Surrogate-model predictions for known or invented materials (not simulated directly):

When orthorhombic TbOs₂B₂ in Fddd, #70 is calculated with ML-r2SCAN, the transverse sound speed is 2.24 km/s.
When tetragonal RbMnTe₂ in I4̄2d, #122 is calculated with ML-r2SCAN, the transverse sound speed is 1.182 km/s.
When tetragonal Pt₂B₂Mn in I4/mmm, #139 is calculated with ML-r2SCAN, the transverse sound speed is 2.50 km/s.
We ran ML-r2SCAN on monoclinic Ca₄Y₈As₃Au₉ in C2, #5 and found that its transverse sound speed is 1.80 km/s.
When hexagonal TlNi₈Pd₂ in P6₃/mmc, #194 is calculated with ML-r2SCAN, the transverse sound speed is 2.41 km/s.
We ran ML-r2SCAN on Ga10NiSb4As in I422 and found that its transverse sound speed is 2.09 km/s.
When Zn2CoGe2B4O13 in P21 is calculated with ML-r2SCAN+U, the transverse sound speed is 4.17 km/s.
When monoclinic MnNi₂PdPt in P2₁/m, #11 is calculated with ML-r2SCAN, the transverse sound speed is 2.49 km/s.
We ran ML-r2SCAN on tetragonal ordered BaCd₀.₅Zn₁.₅Au₂ in P4̄m2, #115 and found that its transverse sound speed is 1.123 km/s.
When Mg2BiSi2 in P4/mbm is calculated with ML-r2SCAN, the transverse sound speed is 2.00 km/s.
When Ti2Te2F in I4/mmm is calculated with ML-r2SCAN, the transverse sound speed is 2.04 km/s.
We ran ML-r2SCAN on monoclinic Ag₂Au₈Zn in C2/m, #12 and found that its transverse sound speed is 1.187 km/s.
When tetragonal Pd₅Mn₄Co in P4/mmm, #123 is calculated with ML-r2SCAN, the transverse sound speed is 2.67 km/s.
When Sr6Sb3O2 in I4/mmm is calculated with ML-r2SCAN+rVV10, the transverse sound speed is 2.08 km/s.
When ScZrSnN in P63mc is calculated with ML-r2SCAN, the transverse sound speed is 3.53 km/s.
When Y9Mg3N2 in P-3m1 is calculated with ML-r2SCAN, the transverse sound speed is 3.04 km/s.
When monoclinic Gd₃Ga₄V₂ in C2/m, #12 is calculated with ML-r2SCAN, the transverse sound speed is 2.59 km/s.
We ran ML-r2SCAN+rVV10 on monoclinic K₁₇Al₆As₆P₉ in P2₁, #4 and found that its transverse sound speed is 2.59 km/s.
We ran ML-r2SCAN on Ca3CuIn3Si2 in P-62m and found that its transverse sound speed is 3.01 km/s.
We ran ML-r2SCAN on Sc4ZnIn4Ag3Pt6 in R-3m and found that its transverse sound speed is 1.72 km/s.
We ran ML-r2SCAN on La2PCl3 in Ibam and found that its transverse sound speed is 2.06 km/s.
We ran ML-r2SCAN on monoclinic ZnSnAsP in P2₁/c, #14 and found that its transverse sound speed is 2.69 km/s.
When monoclinic BaZrSe₂O₇ in C2, #5 is calculated with ML-r2SCAN, the transverse sound speed is 2.41 km/s.
We ran ML-r2SCAN on trigonal AgGaCr₂O₈ in P3̄, #147 and found that its transverse sound speed is 2.35 km/s.